Machine-learning estimates, not calculations

| Compound | Case | Theory | Binding energy (positive if they attract) (Lu_Hf(-1) + Ni_Hf(-3) → Lu_Hf–Ni_Hf(-4)) [eV] |
|---|---|---|---|
| ferroelectric orthorhombic HfO2 | lutetium at the hafnium position paired with nickel at the hafnium position | ML-HSE06 | -0.28 |